Task: estimate the ML-r²SCAN result for Au3 Ba2 La1 Pt1 Sr1 [C2/m].
Answer: interband ε2 (0.75 eV) 30.2

Q: What does ML-r²SCAN give for MgCoCrSe4 [Imma]?
A: The largest atomic moment is 2.95 μB.

Q: What does ML-r²SCAN+U give for PrCoO3 (praseodymium cobaltate) [Pnma]?
A: The distance to the next conduction band of its spin is 0.01 eV.

Q: What does ML-r²SCAN with HSE06 band edges give for TiAl3 on Ge(111) (remark: this method failed a lab check)?
A: The hole barrier is 0.13 eV.

Task: estimate the ML-r²SCAN result for La2 Pd15 Pt2 [R-3m].
Answer: lowest plasmon 8.7 eV

Task: estimate the ML-r²SCAN result for Ag1 Au3 Cs3 Rb1 Te12 [C2/c].
Answer: Young's modulus 20.2 GPa

Q: What does ML-r²SCAN give for Au13 Ca12 Cu2 Rh3 [C2/c]?
A: The wavelength (dip in reflectance) is 536 nm.

Q: What does ML-r²SCAN give for CaLa3Al20Ir4 [Pmmn]?
A: The states at Fermi level with spin-orbit coupling is 0.241 per eV per atom.

Q: What does ML-r²SCAN give for CaGa2O4 (monocalcium gallate) [Ama2]?
A: The elastic constant (C13) is 55 GPa.

Task: estimate the ML-r²SCAN+rVV10 result for cubic Si(100) grown on orthorhombic InGaN2(010) [wurtzite (10-10)].
Answer: interface dipole 0.64 eV

Task: estimate the ML-r²SCAN with HSE06's shift result for amorphous Ni77B23 oxide (remark: a learned potential made the glass; this method failed a lab check).
Answer: refractive index at 633 nm 1.903

Q: What does ML-r²SCAN give for Ca3 Pt5 Si1 [Imma]?
A: The absorption of a small sphere in water (400 to 700 nm) is 20.2 μm²/μm³.

Task: estimate the ML-r²SCAN result for Al1 Au3 Ba2 Sn4 [P-4m2].
Answer: elastic constant (C66) 25.4 GPa

Q: What does ML-r²SCAN give for Hf8Si [I4/mmm]?
A: The lowest plasmon is 17.4 eV.

Task: estimate the ML-r²SCAN+rVV10 result for Cs1 In1 Sb4 [C2/c].
Answer: electron density of states mass 0.56 m_e

Task: estimate the ML-r²SCAN+rVV10 result for Hg1 Mg1 S4 Zn2 [I-42m] (at T = 300 K).
Answer: median free path (heat carriers) 61 nm